Au₇PbSnSr₇F₄₆ [C2/m]
functional: ML-DFT (r2SCAN)
estimated dE_g^dir/d ln V: 0.03 eV

C₆H₈AgN₃O₂ [P2₁]
functional: ML-r2SCAN+rVV10
estimated dE_g^dir/d ln V: 1.43 eV

Sn₂ZrCu₂S₅ [C2/m]
functional: ML-DFT (r2SCAN)
estimated dE_g^dir/d ln V: 1.86 eV

CrCa₂PO₆ [P2₁/c]
functional: ML-r2SCAN+U
estimated dE_g^dir/d ln V: -3.89 eV

MgSb₄ [P4₁2₁2]
functional: ML-DFT (r2SCAN)
estimated dE_g^dir/d ln V: 0.99 eV

In₂Pt₃Ge₃N₆ [I-43m]
functional: ML-DFT (r2SCAN)
estimated dE_g^dir/d ln V: -2.64 eV

V3OF11 [Pc]
functional: ML-r2SCAN+U
estimated dE_g^dir/d ln V: 0.51 eV

W₂KO₆ [C2/m]
functional: ML-r2SCAN+U
estimated dE_g^dir/d ln V: 0.97 eV

HfLi₄S₄ [I-42m]
functional: ML-DFT (r2SCAN)
estimated dE_g^dir/d ln V: 1.07 eV

ordered Na₀.₅Li₀.₅Br [Cmcm]
functional: ML-r2SCAN+rVV10
estimated dE_g^dir/d ln V: -2.88 eV

CdZnSe2 [P3m1]
functional: ML-DFT (r2SCAN)
estimated dE_g^dir/d ln V: -2.42 eV

GeSn₂O₆ [P4₂/mnm]
functional: ML-DFT (r2SCAN)
estimated dE_g^dir/d ln V: -10.53 eV

SnCa₂OF₆ [Cc]
functional: ML-DFT (r2SCAN)
estimated dE_g^dir/d ln V: -3.98 eV

Y3AlTiS7 [P63]
functional: ML-DFT (r2SCAN)
estimated dE_g^dir/d ln V: 0.70 eV

MgAl2Cd2TeRu2O12 [Cc]
functional: ML-DFT (r2SCAN)
estimated dE_g^dir/d ln V: 0.25 eV

CaIn₂F₆ [P2₁/c]
functional: ML-r2SCAN+U
estimated dE_g^dir/d ln V: 0.29 eV

SrB₄O₆F₂ [P-1]
functional: ML-DFT (r2SCAN)
estimated dE_g^dir/d ln V: -3.66 eV

Li₂PbO₆H₆ [P2₁/c]
functional: ML-DFT (r2SCAN)
estimated dE_g^dir/d ln V: -1.92 eV

V₂MoBaO₈ [Pc]
functional: ML-r2SCAN+U
estimated dE_g^dir/d ln V: 0.69 eV

SrBi2Te4 [Pbcm]
functional: ML-DFT (r2SCAN)
estimated dE_g^dir/d ln V: -0.06 eV

ordered Mo₀.₅W₀.₅RuSO₅ [C2/c]
functional: ML-r2SCAN+rVV10
estimated dE_g^dir/d ln V: 0.37 eV

Mg6Bi3As [P-3m1]
functional: ML-DFT (r2SCAN)
estimated dE_g^dir/d ln V: -3.11 eV

Au₁₄H₁₈K₂Hg₄N₂ [P-1]
functional: ML-r2SCAN+rVV10
estimated dE_g^dir/d ln V: 2.73 eV

BaOAu [C2/m]
functional: ML-DFT (r2SCAN)
estimated dE_g^dir/d ln V: 0.07 eV